Calculated results with some random noise added

wurtzite GaN, single P atom replacing N with Mn on the Ga sublattice as its nearest neighbour; approximate HSE06; binding energy of the complex formed via Mn_Ga(+2) + P_N(0) → Mn_Ga–P_N(+2): 1.03 eV
2H-WS2 in P63/mmc, complex of a vacancy on the S sublattice and the V_S defect at nearest-neighbour separation; approximate HSE06; equilibrium binding energy at the valence band's top: 0 eV
ZnSe, Ti_Zn–V_Zn pair, q = 0, zinc-blende; approximate r2SCAN; migration energy (in all three dimensions): 1.04 eV
monoclinic ZrO2, nearest-neighbor pair of a Sr_Zr substitution and Si at a Zr site; approximate HSE06 (remark: some electrons of Si_Zr(-2) may be the host's own); binding energy when E_F lies at the conduction band's bottom: 0.05 eV